Machine-learning estimates, not calculations

monoclinic zirconium(IV) oxide, complex formed by W at the Zr position and Cl at the O position by ML-estimated DFT-HSE06 → Eb (energy released on pairing) for Fermi level in the middle of the gap -0.18 eV
β-gallium sesquioxide (C2/m), complex formed by interstitial Ga and Y at the Ga position by estimated DFT-HSE06 (remark: shallow levels aren't counted) → charge-state transition level (+3/+1) under the CBM 0.57 eV
InGaZnO₄ (indium gallium zinc oxide) (P2/m), complex formed by Te at the O position and Re at the Ga position, an ordered alloy by ML-predicted DFT-HSE06 → Eb (energy released on pairing) for Re_Ga•• + Te_O× → (Re_Ga-Te_O)•• 0.23 eV
hafnon (hafnium(IV) silicate), complex formed by Mo at the Hf position and As at the Hf position by ML-DFT-HSE06 (remark: shallow levels aren't counted) → charge-state transition level (0/−1) referenced to the VBM 3.61 eV
GaN (P63mc), W migration by the interstitial mechanism, wurtzite, charge +4 by ML-DFT-r2SCAN → migration barrier 1.47 eV
ZrSiO₄ (zirconium(IV) silicate) (I4₁/amd), complex formed by Zn at the Si position and a Si-on-Zr antisite defect by ML-DFT-HSE06 → Eb (energy released on pairing) for Si_Zr• + Zn_Si• → (Si_Zr-Zn_Si)•• 0.95 eV
WSe2 (P63/mmc), As migration by the interstitial mechanism, bulk 2H, charge +1 by estimated DFT-r2SCAN → migration barrier 1.02 eV
3C-carborundum (F4̄3m), complex formed by a vanadium interstitial defect and I at the C position by estimated DFT-HSE06 → Eb (energy released on pairing) for Fermi level at the conduction band minimum 1.05 eV
alpha-quartz silicon(IV) oxide, complex formed by Ca at the Si position and Br at the O position by ML-DFT-HSE06 → Eb (energy released on pairing) for Br_O′ + Ca_Si′′ → (Br_O-Ca_Si)′′′ -0.04 eV
c-elemental silicon, complex formed by a H interstitial defect and a Se substitutional by ML-DFT-HSE06 → Eb (energy released on pairing) for Fermi level in the middle of the gap 1.44 eV
antiferrodistortive strontium titanium trioxide, complex formed by the Sr vacancy and N at the O position by ML-predicted DFT-HSE06 (remark: shallow levels aren't counted) → charge-state transition level (+5/+3) referenced to the VBM 0.99 eV
HfZrO₄ (hafnium zirconate) (Pc), complex formed by Lu at the Zr position and Cd at the Hf position, an ordered alloy by ML-predicted DFT-HSE06 (remark: shallow levels aren't counted) → charge-state transition level (−1/−3) under the CBM 4.22 eV
monoclinic HfO2 (P21/c), Se on O's site next to W on Hf's site by estimated DFT-HSE06 → Eb (energy released on pairing) for Fermi level at the host's own trapped hole's level -2.66 eV
zinc-blende SiGe (F-43m), Mg on Si's site next to interstitial H, an ordered alloy by ML-DFT-HSE06 (remark: shallow levels aren't counted) → charge-state transition level (0/−1) referenced to the VBM 0.1 eV
zinc-blende indium monophosphide (F4̄3m), complex formed by a Cr interstitial defect and Ga at the P position by surrogate DFT-HSE06 (remark: shallow levels aren't counted) → charge-state transition level (0/−1) referenced to the VBM 1.29 eV
alpha-aluminum(III) oxide, complex formed by Sr at the Al position and Lu at the Al position by ML-estimated DFT-HSE06 → Eb (energy released on pairing) for Lu_Al• + Sr_Al• → (Lu_Al-Sr_Al)•• 0.29 eV
wurtzite aluminium nitride, complex formed by a Cl interstitial defect and O at the N position by surrogate DFT-HSE06 → Eb (energy released on pairing) for neutral pair from neutral constituents 3.77 eV
zinc-blende cadmium(II) telluride, diffusion of interstitial Cr, 1+ charge state by estimated DFT-r2SCAN → migration barrier 0.38 eV
zinc-blende ZnSe, complex formed by Ti at the Zn position and Cd at the Zn position by ML-DFT-HSE06 → Eb (energy released on pairing) for neutral pair from neutral constituents 0.1 eV
cubic yttrium sesquioxide, complex formed by a H interstitial defect and a C interstitial defect by ML-DFT-HSE06 → Eb (energy released on pairing) for Cᵢ′ + Hᵢ• → (Cᵢ-Hᵢ)× 1.25 eV
cubic ceric oxide, complex formed by Ta at the Ce position and Fe at the Ce position by estimated DFT-HSE06 (remark: shallow levels aren't counted) → charge-state transition level (+2/+1) referenced to the VBM 0.91 eV
hexagonal boron nitride, complex formed by a Cr interstitial defect and the B vacancy by ML-estimated DFT-HSE06 (remark: shallow levels aren't counted) → charge-state transition level (0/−1) referenced to the VBM 2.45 eV
hexagonal lanthanum sesquioxide, complex formed by Nb at the La position and N at the O position by surrogate DFT-HSE06 → Eb (energy released on pairing) for neutral pair from neutral constituents 2.29 eV
wurtzite beryllium monoxide, diffusion of interstitial Ti, neutral charge state by estimated DFT-r2SCAN → migration barrier 1.28 eV
rutile tin(IV) oxide, diffusion of interstitial vanadium, 2+ charge state by estimated DFT-HSE06 → migration barrier 0.95 eV
diamond (carbon), complex formed by a Te substitutional and a N substitutional by surrogate DFT-HSE06 (remark: shallow levels aren't counted) → charge-state transition level (0/−1) referenced to the VBM 4.31 eV
bixbyite diindium trioxide, complex formed by a Cr interstitial defect and Ag at the In position by ML-estimated DFT-HSE06 → Eb (energy released on pairing) for Ag_In′ + Crᵢ•• → (Ag_In-Crᵢ)• 3.14 eV
diamond-cubic germanium, complex formed by a Cr interstitial defect and a Te substitutional by surrogate DFT-HSE06 (remark: shallow levels aren't counted) → charge-state transition level (+2/+1) referenced to the VBM 0.61 eV
C-type scandium sesquioxide, complex formed by Ti at the Sc position and N at the O position by estimated DFT-HSE06 → Eb (energy released on pairing) for N_O′ + Ti_Sc× → (N_O-Ti_Sc)′ 0.31 eV
cuprite (red copper oxide), complex formed by N at the O position and B at the Cu position by ML-predicted DFT-HSE06 (remark: shallow levels aren't counted) → charge-state transition level (+1/0) referenced to the VBM 1.48 eV
beta-trisilicon tetranitride (P6₃/m), complex formed by P at the Si position and Ag at the Si position by ML-predicted DFT-HSE06 (remark: shallow levels aren't counted) → charge-state transition level (0/−1) referenced to the VBM 1.65 eV
B4 zinc monoxide, complex formed by a N interstitial defect and the Zn vacancy by ML-DFT-HSE06 (remark: shallow levels aren't counted) → charge-state transition level (+2/+1) referenced to the VBM 0.55 eV